Surrogate-model predictions

BaO2(110) [I4/mmm] deposited on AgAlSe2(110) [I-42d] | surrogate r2SCAN+rVV10 | work of separation: 0.46 J/m²
YZn(100) [Pm-3m] deposited on CuInSe2(101) [I-42d] | surrogate r2SCAN+rVV10 (remark: this method failed a lab check: work of separation) | work of separation: 2.69 J/m²
Ni(001)/Pd2Si(11−21) | surrogate r2SCAN+rVV10 (remark: this method has passed no lab check, and failed one on pairs that react) | work of separation: 4.03 J/m²
CaSnO3(10-14) [R-3] deposited on CuAlSe2(110) [I-42d] | surrogate r2SCAN+rVV10 | work of separation: 1.35 J/m²
Y5Si3(10-10) [P6_3/mcm] deposited on Nb2AlC(0001) [P6_3/mmc] | surrogate r2SCAN+rVV10 | work of separation: 3.82 J/m²
Pm-3m NdCd(110) on Fm-3m Ir2P(111) | surrogate r2SCAN+rVV10 | work of separation: 3.29 J/m²
P-3m1 Ba3MgNb2O9(11-20) on Fd-3m C(110) | surrogate r2SCAN+rVV10 | work of separation: 1.7 J/m²
Pt(110) [Fm-3m] deposited on CrO2(100) [P4_2/mnm] | surrogate r2SCAN+rVV10 | work of separation: 1.82 J/m²